Neural-network predictions for materials that may not exist:

monolayer PbI2 supported on ZrSiSe by ML-r2SCAN+rVV10 → unrelaxed work of adhesion 0.2 J m-2
monolayer PtTe2 supported on W(111) by ML-r2SCAN+rVV10 → unrelaxed work of adhesion 2.9 J m-2
monolayer PdS2 supported on Ti3C2Cl2 by ML-r2SCAN+rVV10 → unrelaxed work of adhesion 0.2 J m-2
monolayer GaTe supported on Cd(10-10) by ML-r2SCAN+rVV10 → unrelaxed work of adhesion 0.3 J m-2
monolayer PtSe2 supported on Ag(111) by ML-r2SCAN+rVV10 → unrelaxed work of adhesion 0.9 J m-2
monolayer SnSe2 supported on ZrN(100) by ML-r2SCAN+rVV10 → unrelaxed work of adhesion 2.4 J m-2
monolayer GaTe on AuIn2(111) by ML-r2SCAN+rVV10 → unrelaxed work of adhesion 0.3 J m-2
monolayer ZrS3 supported on Zn(0001) by ML-r2SCAN+rVV10 → unrelaxed work of adhesion 0.4 J m-2